Values estimated by a neural network for known or invented materials (not calculations)

When Sn2AsS [R-3m] is calculated with ML-r²SCAN, the colour CIELAB (L*) is 85.5.

When Ti$_{2}$SiRh$_{2}$ [Cmc2$_{1}$] is calculated with ML-r²SCAN, the colour CIELAB (L*) is 78.4.

We ran ML-r²SCAN on Sc$_{2}$Ge$_{2}$Ir$_{4}$B [I4/mmm] and found that its colour CIELAB (L*) is 74.0.

When Ti4Ag4B2Ir11Pt [P2/m] is calculated with ML-r²SCAN, the colour CIELAB (L*) is 80.1.

We ran ML-r²SCAN on CaY2Al3Pd [R-3m] and found that its colour CIELAB (L*) is 77.8.

We ran ML-r²SCAN on ScZn$_{2}$Rh$_{4}$In [P4/mmm] and found that its colour CIELAB (L*) is 77.4.

We ran ML-r²SCAN on ScCoPdAl [F-43m] and found that its colour CIELAB (L*) is 75.7.

We ran ML-r²SCAN on SrAu3Rh [Pm-3m] and found that its colour CIELAB (L*) is 77.0.

We ran ML-r²SCAN on WIrGa [P4/nmm] and found that its colour CIELAB (L*) is 79.5.

We ran ML-r²SCAN on BaGe$_{2}$Ga [R-3m] and found that its colour CIELAB (L*) is 74.4.

We ran ML-r²SCAN on Ca$_{3}$Ni$_{2}$Si$_{4}$ [C2/m] and found that its colour CIELAB (L*) is 72.1.

When La$_{2}$Ti$_{7}$ [R-3m] is calculated with ML-r²SCAN, the colour CIELAB (L*) is 83.2.

We ran ML-r²SCAN on Ir2CrRu [Fm-3m] and found that its colour CIELAB (L*) is 86.2.

When Mg$_{10}$Sc$_{4}$Sn$_{3}$Pd$_{6}$ [Cc] is calculated with ML-r²SCAN, the colour CIELAB (L*) is 79.1.

We ran ML-r²SCAN on NbZn$_{2}$Co$_{2}$Ni$_{2}$Pt [I4/mmm] and found that its colour CIELAB (L*) is 82.0.

We ran ML-r²SCAN on Y$_{3}$Si$_{4}$Ni$_{6}$Sn$_{2}$ [C2/m] and found that its colour CIELAB (L*) is 73.6.

When Ba$_{2}$Pt$_{4}$InGa$_{3}$ [P-4m2] is calculated with ML-r²SCAN, the colour CIELAB (L*) is 81.8.

When B$_{7}$Zr$_{2}$Sb [I4/mmm] is calculated with ML-r²SCAN, the colour CIELAB (L*) is 75.0.

We ran ML-r²SCAN on BaYGa4 [P6/mmm] and found that its colour CIELAB (L*) is 71.7.

We ran ML-r²SCAN on Co2Ni3P3 [I4/mmm] and found that its colour CIELAB (L*) is 76.3.

We ran ML-r²SCAN on CaRuAu$_{4}$Ge$_{4}$ [P4/mmm] and found that its colour CIELAB (L*) is 78.1.

When CaPdSnGe2 [I4mm] is calculated with ML-r²SCAN, the colour CIELAB (L*) is 77.6.

When Ca$_{3}$Zn$_{4}$Ga$_{7}$Cu$_{3}$P [C2/m] is calculated with ML-r²SCAN, the colour CIELAB (L*) is 81.2.

We ran ML-r²SCAN on Sr3Zn2Pt4 [C2/m] and found that its colour CIELAB (L*) is 72.3.

We ran ML-r²SCAN on LaCuAl$_{2}$ [Cmcm] and found that its colour CIELAB (L*) is 79.0.

When ScIr$_{9}$Sn$_{2}$ [P4/mmm] is calculated with ML-r²SCAN, the colour CIELAB (L*) is 82.1.

When LaPd6Sb2 [P4/mmm] is calculated with ML-r²SCAN, the colour CIELAB (L*) is 79.2.

We ran ML-r²SCAN on Pt$_{2}$CuAg [P4mm] and found that its colour CIELAB (L*) is 84.2.

When MgTa4Ru5 [P4/mmm] is calculated with ML-r²SCAN, the colour CIELAB (L*) is 76.7.

We ran ML-r²SCAN on Ti$_{2}$PtRh [P4/mmm] and found that its colour CIELAB (L*) is 79.4.

When LaNi$_{4}$Ga$_{2}$Sb [P4mm] is calculated with ML-r²SCAN, the colour CIELAB (L*) is 74.6.

When Ta$_{6}$MnCu [I4/mmm] is calculated with ML-r²SCAN, the colour CIELAB (L*) is 80.7.